At the ML-r2SCAN level, a neutral Mn vacancy in Mn2N in Pnnm (Mn-rich) shows a defect formation energy of 1.21 eV.
According to ML-r²SCAN+rVV10, rhombohedral Bi(011̄2) grown on cubic CaO(100) (remark: this method failed a lab check) has a work of separation of 0.38 J/m².
At the ML-r2SCAN level, amorphous SiO2/HfO2 with an oxide layer of 50% Al and 50% Ba (remark: a learned potential made the glass; this method failed a lab check; the HfO2 is largely crystalline) shows a threshold shift of -0.737 V.
At the ML-r2SCAN level, a dilute solid solution of magnesium in Nb shows a heat of solution from its element of 0.73 eV.
At the ML-r2SCAN level, orthorhombic O7 Sr3 Ti2 in Fmm2 (at 300 K) shows an isotopically pure lattice thermal conductivity of 4.0 W/(m K).
At the ML-r²SCAN+rVV10 level, amorphous 64.1ZrO₂-17.3Al₂O₃-10.9P₂O₅-7.7SiO₂ (mol%) (remark: a learned potential made the glass) shows a Young's modulus of 111 GPa.
At the ML-r²SCAN with HSE06 band edges level, Mg on Au's site in ErAuS2 in Pnma (remark: further charges may be stable; 4f levels left out) shows a transition level above valence band (+1/0) of 2.28 eV.
According to ML-r2SCAN, 312 MAX phase Ti₃GeC₂ has a resistivity at 300 K of 18.1 μΩ cm.
According to ML-HSE06, PtBeSnO5 in C2/c has an electronic permittivity of 4.81.
According to an ML model of a dielectric-dependent hybrid + spin-orbit coupling, β-Al1.5Ga0.5O3/β-Al0.75Ga1.25O3 on β-Al0.75Ga1.25O3(−201) (remark: this method failed a lab check) has an electron barrier from the first layer into the second of -0.66 eV.
According to ML-r²SCAN+rVV10, Rb3TlNp2O6 in C2/m has a hole mass of 9.0 m_e.
At the ML model of the study of adsorption in HSE06 (starting from r²SCAN's structures) level, the (211) surface of Pt2Ru2O7 in Fd-3m shows an adsorption energy of H by HSE06 of -1.61 eV.